Machine-learning estimates, not calculations

Formula, Symmetry, Case, Functional, Remark, Result
molybdenite (MoS2), "P63/mmc, no. 194", complex formed by interstitial iron and a phosphorus-for-sulfur substitution, ML-HSE06, -, "binding energy of the complex (P(S)[1-] + Fe(i)[2+] → (P(S)-Fe(i))[1+], positive = bound) 1.24 eV"
alpha-GaN, -, complex formed by a cadmium-for-gallium substitution and a bromine-for-nitrogen substitution, ML-estimated HSE06, -, "binding energy of the complex (neutral defects, positive = bound) 3.46 eV"
monoclinic ZrO2, -, "manganese diffusing interstitially, 1+ charge state", ML-predicted HSE06, -, migration barrier 2.8 eV
baddeleyite-type HfO2, -, complex formed by interstitial iron and a calcium-for-hafnium substitution, ML-estimated HSE06, shallow levels aren't counted, (0/1-) CTL above the VBM 2.9 eV
beta-Si3N4, "P63/m, no. 176", complex formed by a zirconium-for-silicon substitution and a manganese-for-silicon substitution, surrogate HSE06, -, "binding energy of the complex (Fermi energy at the conduction band edge, positive = bound) -1.2 eV"
4H-SiC, -, complex formed by a titanium-for-silicon substitution and a ruthenium-for-carbon substitution, estimated HSE06, -, "binding energy of the complex (Ru(C)[3+] + Ti(Si)[0] → (Ru(C)-Ti(Si))[3+], positive = bound) 0.96 eV"
α-Al2O3, "R-3c, no. 167", complex formed by interstitial potassium and a zinc-for-aluminum substitution, ML-predicted HSE06, shallow levels aren't counted, (0/2-) CTL above the VBM 7.83 eV
α-quartz SiO2, -, "iron diffusing interstitially, 3+ charge state", surrogate r2SCAN, -, migration barrier 0.32 eV
BN, F-43m, Ga on N's site next to interstitial Be, ML-predicted HSE06, shallow levels aren't counted, (3+/2+) CTL below the CBM 5.75 eV
β-Ga2O3, "C2/m, no. 12", complex formed by a sulfur-for-oxygen substitution and a rhenium-for-gallium substitution, estimated HSE06, -, "binding energy of the complex (Fermi energy at mid-gap, positive = bound) -0.17 eV"
rutile GeO2, -, "V(O)-mediated N(O) diffusion, 1- charge state", estimated r2SCAN, -, migration barrier 3.71 eV
cubic GaAs, -, complex formed by interstitial lithium and an arsenic vacancy, ML-estimated HSE06, -, "binding energy of the complex (V(As)[1+] + Li(i)[1+] → (V(As)-Li(i))[2+], positive = bound) 0.24 eV"
diamond-cubic Ge, "Fd-3m, no. 227", complex formed by substitutional tellurium and substitutional phosphorus, ML-predicted HSE06, -, "binding energy of the complex (P(Ge)[1+] + Te(Ge)[2+] + e⁻ → (P(Ge)-Te(Ge))[2+], positive = bound) -0.26 eV"
bixbyite In2O3, "Ia-3, no. 206", complex formed by a sulfur-for-oxygen substitution and a hafnium-for-indium substitution, ML-HSE06, shallow levels aren't counted, (7+/5+) CTL above the VBM 0.52 eV